Machine-learning estimates, not calculations

| formula | method | remark | work of separation [J/m²] |
|---|---|---|---|
| GaN (11$\bar{2}$0)/Ni (111) interface | ML-r2SCAN+rVV10 | this method failed its lab check | 2.43 |